Approximate values from a learned model.

ML-r²SCAN+rVV10 run on TiAl(101) on TiN(110) (rock salt structure) (remark: this method failed a lab check) finished: W_sep = 3.46 J/m^2